# Learned estimates of DFT results for possibly hypothetical materials (not first-principles results)

[ML-r²SCAN] Au5ScGa6 (Immm): Im ε_inter at ħω = 5 eV = 5.06